Surrogate-model predictions

## monoclinic HfO2, first-neighbour pair formed by Sr occupying one Hf site and Re substituting for Hf
estimated HSE06 results
remark: shallow levels aren't counted
ε(-1/-2) above the valence band maximum: 4.2 eV